# A fitted model's guesses

At the ML-HSE06 hybrid DFT level, F on the S site in monoclinic Ca3Te2S [Cc] (remark: further charges may be stable) shows a (0/-) thermodynamic transition level above the valence band edge of 2.95 eV.
At the ML-r2SCAN+rVV10 with HSE06 band edges level, antisite Sr on the Ca sublattice in tetragonal ordered Sr0.5Ca0.5Se [P4/nmm] (growth conditions giving the lowest defect formation energy) (remark: further charges may be stable) shows an E_form (EF at midgap) of 0.01 eV.
At the ML-r2SCAN meta-GGA level, tetragonal RhPd2InCa3Na [I-42m] shows a plasma energy ħω_p of 3.60 eV.
According to ML-r2SCAN meta-GGA, a-AlCaOxNy (Al:Ca = 73:27, O:N = 48:52) (remark: a learned potential made the glass) has a DC dielectric constant of 11.0.
At the ML-r2SCAN+rVV10 level, Ir (111) on a shcherbinaite-type V2O5 (001) substrate (remark: this method failed a lab check) shows a W_sep of 0.81 J m-2.
According to ML-r2SCAN+rVV10, monoclinic C12H18IN [P2_1] has a direction-averaged phonon thermal conductivity of the isotopically pure crystal at room temperature from the Boltzmann transport equation with r2SCAN of 1.03 W/(m K).
According to an ML model of a dielectric-dependent hybrid with spin–orbit coupling, the KNbO3/BiScO3 heterojunction on NdScO3(001) (remark: this method failed a lab check) has a VBO (KNbO3 relative to BiScO3) of -0.56 eV.
At the ML-r2SCAN+U level, the (Ni_Si + Si_Ni) defect complex in orthorhombic Ni2SiS4 [Pnma] (charge: 0) shows a formation energy of a close antisite pair of 2.31 eV.
According to ML-r2SCAN+rVV10 with HSE06 band edges, a missing Hg atom in rhombohedral SnHgSeTe [R3m] (growth conditions giving the lowest defect formation energy) (remark: further charges may be stable) has an E_form (EF at midgap) of 0.10 eV.
At the ML-r2SCAN meta-GGA level, amorphous Al64Mg36 oxide (remark: a learned potential made the glass) shows an estimated Eg (with band tails) of 3.78 eV.
At the ML-HSE06 hybrid DFT level, monoclinic NbLa3O4Cl6 [P2_1/m] shows an estimated energy band gap of 4.40 eV.
According to ML-r2SCAN+rVV10 on a learned potential's paths, Te migration by the interstitial mechanism in BaTe [Fm-3m] (path: the easiest) has a barrier height for migration of 0.16 eV.
At the ML-r2SCAN+rVV10 level, single-layer GaSe supported on ZrC (100) shows an unrelaxed work of adhesion of 0.48 J m-2.
According to ML-HSE06 hybrid DFT, monoclinic AuBi3V4S10 [P2/m] has an estimated energy band gap of 0.41 eV.
According to ML-r2SCAN+rVV10, Cu (001) on a fluorite-type ThO2 (110) substrate (remark: this method failed a lab check) has a W_sep of 1.06 J m-2.
According to ML-r2SCAN meta-GGA, an isolated Ag solute atom in bcc Ca has a dissolution energy from the elemental solute of 0.12 eV.